| formula | functional | remark | n-type Schottky barrier [eV] |
|---|---|---|---|
| Y4C5 (100) on a RbLaO2 (10-14) substrate | ML-r²SCAN+rVV10 with HSE06 band edges | this method failed a lab check | 1.1 |
| P63/mmc TaS2(0001) on R-3c LaAlO3(01-12) | ML-r²SCAN+rVV10 with HSE06 band edges | this method failed a lab check | 3.8 |
| Fm-3m Au(110) on Fm-3m CaF2(111) | ML-r²SCAN+rVV10 with HSE06 band edges | this method failed a lab check | 4.3 |
| TaAs (103) on a HfS2 (0001) substrate | ML-r²SCAN+rVV10 with HSE06 band edges | this method failed a lab check | 0.2 |
| FeNi3 (110) on a SrMg2Bi2 (0001) substrate | ML-r²SCAN+rVV10 with HSE06 band edges | this method failed a lab check | 0.4 |
| Na (110) on an AlAs (100) substrate | ML-r²SCAN+rVV10 with HSE06 band edges | this method failed a lab check | 0.7 |
| Al (100) on a cubic C (111) substrate, fit 4 | ML-r²SCAN+rVV10 with HSE06 band edges | this method failed a lab check | 4.2 |
| Pm-3m NiAl(110) on F-43m LiZnN(110) | ML-r²SCAN+rVV10 with HSE06 band edges | this method failed a lab check | 0.4 |
| Au (100) on a GaP (100) substrate | ML-r²SCAN+rVV10 with HSE06 band edges | this method failed a lab check | 1.5 |
| PtSn2 (111) on a CuAlSe2 (103) substrate | ML-r²SCAN+rVV10 with HSE06 band edges | this method failed a lab check | 1.3 |
| P-6m2 MoP(10-10) on I4/mmm Bi2O2Te(101) | ML-r²SCAN+rVV10 with HSE06 band edges | this method failed a lab check | -0.1 |
| Fm-3m ZrC(100) on Fm-3m Li2Te(111), fit 2 | ML-r²SCAN+rVV10 with HSE06 band edges | this method failed a lab check | 1.9 |
| AlTi4N3 (0001) on a TeO3 (11-20) substrate | ML-r²SCAN+rVV10 with HSE06 band edges | this method failed a lab check | -0.2 |
| Cu (100) on a CdAs2 (100) substrate | ML-r²SCAN+rVV10 with HSE06 band edges | this method failed a lab check | 0.1 |
| NiAl (110) on a ScAlN2 (100) [wurtzite (11-20)] substrate | ML-r²SCAN+rVV10 with HSE06 band edges | this method failed a lab check | 2.0 |
| ZrAl3 (001) on a Ca2V2O7 (101) substrate | ML-r²SCAN+rVV10 with HSE06 band edges | this method failed a lab check | 0.6 |
| PtIn2 (111) on a CaMg2Bi2 (0001) substrate | ML-r²SCAN+rVV10 with HSE06 band edges | this method failed a lab check | 0.8 |
| Pd2Si (11-21) on a SrO2 (001) substrate | ML-r²SCAN+rVV10 with HSE06 band edges | this method failed a lab check | 3.3 |
| bcc W (100) on a cubic GeTe (110) substrate | ML-r²SCAN+rVV10 with HSE06 band edges | this method failed a lab check | 0.4 |
| Pt6Si5 (001) on an YOF (01-12) substrate | ML-r²SCAN+rVV10 with HSE06 band edges | this method failed a lab check | 2.6 |
| P213 RhSi(110) on P-42m AgIn5Se8(001) | ML-r²SCAN+rVV10 with HSE06 band edges | this method failed a lab check | 0.1 |
| Ta (110) on a ScAl3N4 (010) [wurtzite (11-20)] substrate | ML-r²SCAN+rVV10 with HSE06 band edges | this method failed a lab check | 1.9 |
| Zr2Ni (110) on a trigonal La2O3 (0001) substrate | ML-r²SCAN+rVV10 with HSE06 band edges | this method failed a lab check | 1.2 |
| RuB2 (110) on a rhombohedral InSe (0001) substrate | ML-r²SCAN+rVV10 with HSE06 band edges | this method failed a lab check | 0.0 |